# Values estimated by a neural network (not first-principles results)

When the Li_{Ga} defect in monoclinic Ga2O3 (gallia) [C2/m, monoclinic] is calculated with ML-r²SCAN, against HSE06's band edges, the deepest defect level measured from the nearest band edge is 1.94 eV.